compound & space group & system & theory & migration barrier [eV] \\
\hline
monoclinic Y$_{4}$Ni$_{3}$Zn & No. 6 & Y$_{\mathrm{i}}$ diffusion, path: the easiest & ML-r2SCAN on a learned potential's paths & 0.48 \\